Machine-learning estimates, not calculations

When a complex of a zirconium atom occupying a hafnium lattice site and a vanadium interstitial defect in monoclinic HfO₂ [P2₁/c] is calculated with estimated HSE06, the E_bind (positive = bound) for neutral pair from neutral constituents is 0.12 eV.